These notes report only estimates from a machine-learned model of what the named methods would give, not calculations or measurements. Some random noise has been added.

For anti-anatase-type Mo2N(001) coated with CuPd(110), with Cl at a coverage of 0.42 ML at the boundary (remark: this method has passed no lab check, and failed one on pairs that react), we find the ML-predicted r2SCAN+rVV10 relaxed adhesion energy (work per area to split the interface, minimized over which surface keeps the impurity) to be about 0.8 J/m2.
Density functional theory with ML-predicted r2SCAN puts the relaxed work of separation for the interface between Bi(0001) and V-ended V2AlC(0001) (211 MAX structure) containing 13.1 atoms/nm² of C (remark: not checked against measurements) at 0.0 J/m².
ML-predicted r2SCAN+rVV10 puts the relaxed work of adhesion for Mo(110) on TaN-ended ε-Fe2N-type Ta2N(11-21) with B impurities at 7.8e14 cm⁻² trapped beneath the film (remark: this method has passed no lab check, and failed one on pairs that react) at 5.0 J/m2.
For a system consisting of RuAl(110) deposited over 2.7 atoms/nm² of H on TiC(001) (rock salt structure) (remark: this method has passed no lab check, and failed one on pairs that react), the ML-predicted r2SCAN+rVV10 relaxed separation energy per unit area is 2.96 J/m².
If ML-predicted r2SCAN+rVV10 is used for the Ni(111)/AlN(10-10) (wurtzite structure) interface with Al impurities at 7.3e14 cm⁻² (remark: this method failed its lab check), the resulting relaxed work of separation (cost per unit area of detaching the film, with the impurity on the more favourable face) is about 2.6 J/m2.
Going by ML-predicted r2SCAN+rVV10, the interfacial work of separation for the Cu(111)/MnP-type NiGe(111) interface with 9.8 H atoms per square nanometre (remark: this method has passed no lab check, and failed one on pairs that react) should be about 1.60 J/m2.
At the ML-predicted HSE06 level, the defect-pair binding energy for the nearest-neighbour pair of the Cr interstitial and substitutional Sb on the Si site in Si (remark: all defects neutral) is 0.3 eV.
Turning to a complex of one vacancy and two Be and one Ge on adjoining lattice sites in silicon (remark: all defects neutral), the ML-predicted HSE06 overall binding energy amounts to 3.4 eV.
Evaluating the binding energy (cost of moving the two defects far apart, all species neutral) for the La_Si substitutional defect and interstitial Nb in adjacent positions in the SiGe (F-43m) lattice with ML-predicted HSE06 gives 2.3 eV.
Within the ML-predicted r2SCAN approximation, the relaxed adhesion energy (work per area to split the interface, minimized over which surface keeps the impurity) for ZrO2(001) (tetragonal zirconia structure) covered first with 11.3 Ti atoms per square nanometre and then with Sn(100) (remark: not checked against measurements) takes the value 2.40 J/m2.
In the case of the nearest-neighbour pair of the Pt_i defect and one Ta atom in place of a host Ge atom in SiGe (F-43m), the binding energy (separated minus paired, all defects neutral) from ML-predicted HSE06 is 2.43 eV.
Modelling Bi (arsenic type) on Si(111) with a single Bi atom replacing Si at the interface (remark: an idealized interface) with ML-predicted r2SCAN, one finds that the dopant segregation energy is -1.7 eV.
